These calculated values have been blurred a little, so none is exact.

Modelling Si migration by the interstitial mechanism in SnO2 (P42/mnm, rutile, charge +4) (remark: In r2SCAN a form with the displaced host atom further from the guest, or the host further rearranged, lies up to 0.2 eV below the lowest compact form) with approximate DFT-r2SCAN, one finds that the upper-bound migration barrier for 3D percolation is 2.6 eV.
The entry for Y on Ca's site in CaF2 (Fm-3m) records the approximate DFT-HSE06 metastable (+1/0) thermodynamic transition level below the conduction band edge as about 0.2 eV.
Result for a Ga vacancy defect neighboring Sn substituting for Ga in zinc-blende gallium arsenide (remark: Sn_Ga–v_Ga can rearrange into a lower defect; v_Ga can rearrange into a lower defect), approximate DFT-HSE06 level, E_b (neutral defects, positive means attraction): 1.54 eV.
For Pd_i migration in α-quartz germanium dioxide (doubly positive), the ΔE_m ([0 0 1] direction) expected from approximate DFT-r2SCAN is 0.84 eV.
The approximate DFT-HSE06 result for the site energy w.r.t. the main interface site (substitutional, 1st Ge atomic layer) of Ga in place of Ge or Si at the interface of Ge on Si(110) (1.59×10¹⁴ per cm²) is 0.10 eV.
The table lists the approximate DFT-r2SCAN dopant segregation energy (interface minus Si bulk) for Zn in place of Ge or Si at the interface of Ge on Si(110) (0.8×10¹⁴ per cm²) as about -0.90 eV.
In the case of the MoSi2/AlSb(110) interface (remark: this method failed a lab check: a barrier's change between two contacts on one III–V crystal; this method failed a lab check: a barrier's change between two nitrides or other such compounds on Si or Ge), the n-type SBH from approximate r²SCAN with HSE06 band edges is about 0.6 eV.
Within the approximate r²SCAN (Ansatz, unrelaxed) approximation, the dopant segregation energy referenced to the bulk for As for Si in plane 1 (site 1, with 4 Si as neighbours) at a contact of amorphous Ti0.33Si0.67 on Si, sample 2 takes the value about -0.7 eV.
The predicted VBO (film relative to the substrate) for a tetragonal AgAlSe2(101)/cubic AlP(100) heterostructure, using approximate r²SCAN+rVV10 with HSE06 band edges, is about -0.31 eV.
With exchange and correlation described by approximate r²SCAN+rVV10, the ideal work of separation for Cmcm TiSi2(010) on P2/c InNbO4(010) (remark: this method failed a lab check: work of separation) is about 3.0 J/m2.
With approximate DFT-HSE06, the E_b ((F_N-Fe_Ga)^{•} formed from F_N^{••} + Fe_Ga′, positive means attraction) for Fe substituting for Ga neighboring F substituting for N in hexagonal gallium nitride is about 1.9 eV.
We consider Al_i migration in zircon-type hafnium silicate (triply positive), for which the approximate DFT-r2SCAN upper-bound migration barrier for 3D percolation is about 1.8 eV.
The approximate r²SCAN with HSE06 band edges p-type SBH for largely disordered PbTa in contact with amorphous ZrO2, with 4.5 interfacial O atoms per nm² (remark: a learned potential made the glass; doubtful) is 3.72 eV.
Property: grain-boundary segregation free energy ΔG_seg; system: Y solute in Ru at 700 K; approximate DFT-r2SCAN value: -1.08 eV.
